Crystal  Symmetry  Functional  Second-order elastic constant C66 [GPa]
UAg4  Imma  ML-r2SCAN meta-GGA  28.9